Machine-learning estimates, not calculations

ML-HSE run on lanthana (P-3m1, #164), migration of the cobalt interstitial, hexagonal, q=+3 finished: migration barrier = 1.39 eV
surrogate HSE run on disilicon dinitride oxide (Cmc2_1, #36), sodium interstitial neighboring a manganese interstitial (remark: shallow levels aren't counted) finished: acceptor level (-1/0) above Ev = 5.77 eV
ML-HSE run on hafnia (Pca2_1, #29), migration of the chromium interstitial, polar orthorhombic, q=+2 finished: migration barrier = 2.97 eV
surrogate r²SCAN run on stannous oxide (P4/nmm, #129), migration of the lanthanum interstitial, tetragonal, q=+3 finished: migration barrier = 1.07 eV
surrogate HSE run on alpha-Al2O3 (R-3c), In on Al's site next to interstitial Fe (remark: shallow levels aren't counted) finished: acceptor level (-1/0) above Ev = 7.45 eV
ML-HSE run on h-BN (P63/mmc), W on B's site next to interstitial Li (remark: shallow levels aren't counted) finished: double donor level (+1/+2) above Ev = 2.31 eV
estimated HSE run on zinc-blende SiGe (F-43m), Y on Ge's site next to Y on Ge's site, an ordered alloy (remark: shallow levels aren't counted) finished: double acceptor level (-2/-1) above Ev = 0.69 eV
surrogate HSE run on copper(I) oxide (Pn-3m, #224), substitutional phosphorus on the oxygen site neighboring substitutional iron on the copper site finished: Eb for Fermi energy at mid-gap (positive means attraction) = 1.18 eV